Crystal; Symmetry; Theory; Estimated band gap E_g [eV]
orthorhombic S₃SeZn₄; Pmm2; ML-r2SCAN+rVV10; 2.4